Predictions of a model fitted to DFT

ML-r2SCAN meta-GGA run on triclinic AgAlSiTe4 in P1 finished: hole mass = 0.61 m_e
ML-r²SCAN+rVV10 run on orthorhombic ZnBrCl in Cmc21 finished: hole mass = 1.88 m_e
ML-r²SCAN+U run on ZnCrNiHgSb2O9 in Imm2 finished: hole mass = 6.7 m_e
ML-r²SCAN+rVV10 run on monoclinic C16H14BrNiO in P21 finished: hole mass = 11.9 m_e
ML-r²SCAN+rVV10 run on tetragonal Rb4Li2Si2Te3P2S5 in P4mm finished: hole mass = 1.04 m_e
ML-HSE06+SOC run on tetragonal Cu2BaSnSe4 in I-42m finished: hole mass = 0.66 m_e
ML-r²SCAN+rVV10 run on monoclinic NaSr2LaS4 in P2/m finished: hole mass = 1.38 m_e
ML-r²SCAN+U run on monoclinic Ra2CuGaMn2F14 in C2/c finished: hole mass = 14.2 m_e
ML-r²SCAN+U run on trigonal AmW(PO4)2 in P-3m1 finished: hole mass = 13.0 m_e
ML-HSE06+SOC run on rhombohedral MgIn4Sb4Se in R3m finished: hole mass = 0.296 m_e
ML-r²SCAN+rVV10, averaged at 300 K run on orthorhombic CNSOF5 in Pnma finished: mean hole mass = 13.6 mₑ
ML-r²SCAN+rVV10 run on orthorhombic ordered RbSe0.5S0.5 in Cmcm finished: hole mass = 2.15 m_e
ML-r2SCAN meta-GGA run on monoclinic Pb4ZrTiO12 in P21/c finished: hole mass = 3.23 m_e
ML-r2SCAN meta-GGA run on tetragonal NaLu(CO3)2 in P4/mbm finished: hole mass = 2.75 m_e
ML-r²SCAN+rVV10, without spin-orbit coupling, averaged at 300 K, over all directions run on rhombohedral Ca4ZnS5 in R3m finished: mean hole mass = 2.02 mₑ
ML-r2SCAN meta-GGA run on monoclinic Ag2NiSnS4 in Pc finished: hole mass = 1.62 m_e